Estimates, from a fitted model

Room-temperature ML-estimated volume per atom of MoS$_{3}$O$_{9}$: 15.1 Å³
Specification: ML-estimated room-temperature resistivity of tetragonal cesium osmium selenide (CsOs$_{2}$Se$_{2}$) (I4/mmm, No. 139), 1474 microhm-centimetres